Sn4Y15NaSe13 in P-43m, no. 215 by ML-GGA-PBEsol -> bulk modulus 68 GPa
amorphous GeSiO4 on 4H-SiC by ML-r2SCAN with hybrid band edges (remark: a learned potential made the glass; this method failed a lab check) -> electron barrier 1.3 eV
monolayer TiS3/RuAl(110) interface by ML-r2SCAN+rVV10 with HSE06 band edges (remark: this method failed a lab check) -> electron barrier 0.0 eV
amorphous Si53Sc36Fe11 oxynitride with 9% N by ML-r2SCAN+rVV10 (remark: a learned potential made the glass) -> density 3.1 g/cm³
GaCuAgBS4 in Pc, no. 7 by ML-r2SCAN and r2SCAN+rVV10 -> static dielectric constant 9
Rh2MnAu in Fm-3m, (221) surface by ML-r²SCAN -> surface energy 1.9 J/m²
2L-VTe3 by ML-r2SCAN+rVV10 (remark: this method failed a lab check) -> work of separation 0.38 J/m²
a-Ta0.46Ti0.32Hf0.22O2.23 by ML-r2SCAN+rVV10 (remark: a learned potential made the glass) -> density 7.0 g/cm³
BeRb7Se8S7 in Pnma, no. 62, V_{S} by ML-DD-RSH-CAM (remark: further charges may be stable) -> transition level above valence band (0/-1) 2.6 eV
amorphous silicon strontium oxynitride (Sr/(Si+Sr) = 0.47, N/(N+O) = 0.29) by an ML model of a learned potential -> density 3.7 g/cm³
a-Pb0.47Ti0.33Bi0.2O1.43 by ML-r²SCAN (remark: a learned potential made the glass) -> static dielectric constant 24
SnSi2Te6 in C2/c by ML-G0W0 with spin-orbit coupling -> estimated band gap 1.0 eV